Learned estimates of DFT results for real and hypothetical materials.

With ML-r²SCAN+U, we obtain for AlCr₂O₆Sc [Pnma] (300 K) an isotopically pure κ_ph of 11.3 W/m·K.